{"compound": "amorphous Ge21Se54Te25", "method": "ML-r²SCAN", "remark": "a learned potential made the glass", "static k value": 12.0}
{"compound": "H4WN2O3", "space_group": "Imm2", "method": "ML-r2SCAN+U", "estimated electronic band gap [eV]": 3.58}
{"compound": "hexagonal aluminum silicide AlSi3(30-31) surface", "space_group": "P63/mmc", "method": "ML-r²SCAN", "surface formation energy [J/m^2]": 0.89}
{"compound": "Al0.625Ga0.375As0.1875Sb0.8125/Cd0.1875Mg0.8125S on GaAs(001)", "method": "ML-HSE06+SOC", "remark": "this method failed a lab check", "band offset CBM(Cd0.1875Mg0.8125S) − CBM(Al0.625Ga0.375As0.1875Sb0.8125) [eV]": 0.04}
{"compound": "orthorhombic ZnBiAlGa2O7", "space_group": "Cmm2", "method": "ML-HSE06", "estimated electronic band gap [eV]": 3.97}
{"compound": "triclinic copper tin bismuth oxide Cu8Sn15BiO40", "space_group": "P1", "method": "ML-HSE06", "ΔEf [eV per atom]": -1.30}
{"compound": "Mg4Rh3", "space_group": "C2/c", "method": "ML-r²SCAN", "ΔEf [eV per atom]": -0.40}
{"compound": "hexagonal GaN (11-20)/hexagonal BN (0001) interface", "method": "ML-r2SCAN+rVV10 with HSE06 band edges", "band offset VBM(GaN) − VBM(BN) [eV]": 0.23}
{"compound": "Dy8Y4Se9O9", "space_group": "Pnma", "method": "ML-r²SCAN", "valence-band hole effective mass [m_e]": 0.89}
{"compound": "hexagonal thallium manganese telluride Tl6MnTe2", "space_group": "P-62m", "method": "ML-r2SCAN+rVV10", "incompressibility [GPa]": 30.0}
{"compound": "orthorhombic Y4Ni6Ge2Bi2Sb3As(011) surface", "space_group": "Pmmn", "method": "ML-r²SCAN", "vacuum work function [eV]": 4.11}
{"compound": "orthorhombic titanium vanadium oxide TiV2O6", "space_group": "Pbcn", "method": "ML-HSE06", "estimated electronic band gap [eV]": 2.04}
{"compound": "monoclinic PAsO4", "space_group": "P21/c", "system": "interstitial O (O_i)", "method": "ML-DD-RSH-CAM", "remark": "further charges may be stable", "(+/0) CTL above the VBM [eV]": 2.52}
{"compound": "tetragonal Ti-Ir-Al compound TiIr5Al4", "space_group": "P4/mmm", "method": "ML-r²SCAN", "orientation-averaged linear expansion coefficient α(300 K) [×10⁻⁶ K⁻¹]": 7.6}
{"compound": "orthorhombic Nb-Co-K compound NbCo2K", "space_group": "Cmcm", "method": "ML-r²SCAN", "rigidity modulus [GPa]": 18.0}
{"compound": "amorphous Hf44Al43Si13 oxide", "method": "ML-r2SCAN+rVV10", "remark": "a learned potential made the glass", "Young's modulus [GPa]": 140}
{"compound": "triclinic Al2ZnSe2S2", "space_group": "P-1", "method": "ML-r2SCAN+rVV10", "rigidity modulus [GPa]": 23.1}
{"compound": "Hf3Co/a-HfO2, with 2 O/nm² at the interface", "method": "ML-r²SCAN", "remark": "a learned potential made the glass; this method failed a lab check", "effective metal work function [eV]": 3.53}
{"compound": "Nb18N19", "space_group": "P-4m2", "method": "ML-r²SCAN", "ΔEf [eV per atom]": -1.26}
{"compound": "Nb7Si", "space_group": "I4/mmm", "method": "ML-r²SCAN", "resistivity ρ at 300 K [uOhm cm]": 60}
{"compound": "rhombohedral Ba3Nb2O8 (01-12)/cubic Sc2O3 (100) interface", "method": "ML-r2SCAN+rVV10 with HSE06 band edges", "band offset VBM(Ba3Nb2O8) − VBM(Sc2O3) [eV]": -0.36}
{"compound": "Hf2Mn2Pt", "space_group": "Cmmm", "method": "ML-r²SCAN", "estimated electronic band gap [eV]": 0.00}
{"compound": "Ge3Sn2S3", "space_group": "P21", "method": "ML-r2SCAN+rVV10", "low-frequency dielectric constant": 22.1}
{"compound": "cubic yttrium zinc carbide Y6Zn23C", "space_group": "Fm-3m", "system": "Y–Zn exchange defect, charge: 0", "method": "ML-r²SCAN", "formation energy of a pair of neighbouring anti-site defects [eV]": 2.97}